Machine-learning estimates, not calculations

Task: estimate the ML-estimated HSE06 result for Be on Si's site next to P on Si's site in α-quartz SiO2 (space group P3221).
Answer: binding energy E$_b$ for neutral pair from neutral constituents (positive means attraction) 5.9 eV

Task: estimate the ML-HSE06 result for a defect pair of the vanadium interstitial and the O self-interstitial in ferroelectric orthorhombic hafnium(IV) oxide.
Answer: binding energy E$_b$ for (O$_{i}$-vanadium$_{i}$)$^{•}$ from O$_{i}$′′ + vanadium$_{i}^{•••}$ (positive means attraction) 1.75 eV

Q: What does ML-predicted HSE06 give for Mn on Ga's site next to Y on Ga's site in wurtzite GaN (space group P63mc)?
A: The binding energy E$_b$ for (Mn$_{Ga}$-Y$_{Ga}$)$^{••}$ from Mn$_{Ga}^{••}$ + Y$_{Ga}^{×}$ (positive means attraction) is 0.22 eV.

Task: estimate the ML-estimated HSE06 result for the Ni-Si pair (Ni$_{i}$–Si$_{As}$) in gallium monoarsenide.
Answer: binding energy E$_b$ for neutral pair from neutral constituents (positive means attraction) 0.79 eV

Q: What does surrogate HSE06 give for Mg on B's site next to W on B's site in h-BN (space group P63/mmc)?
A: The binding energy E$_b$ for neutral pair from neutral constituents (positive means attraction) is 3.55 eV.

Q: What does ML-HSE06 give for Re on B's site next to Y on B's site in cubic BAs (space group F-43m)?
A: The binding energy E$_b$ for Fermi energy at mid-gap (positive means attraction) is 0.21 eV.

Q: What does ML-predicted HSE06 give for the Sb-Ga pair (Sb$_{Sn}$–Ga$_{O}$) in rutile tin(IV) oxide (space group P4$_2$/mnm, no. 136)?
A: The binding energy E$_b$ for Fermi energy at mid-gap (positive means attraction) is -0.8 eV.

Q: What does estimated HSE06 give for the Fe-P pair (Fe$_{i}$–P$_{Y}$) in C-type yttrium sesquioxide?
A: The binding energy E$_b$ for (P$_{Y}$-Fe$_{i}$)$^{••••}$ from P$_{Y}^{••}$ + Fe$_{i}^{••}$ (positive means attraction) is -0.13 eV.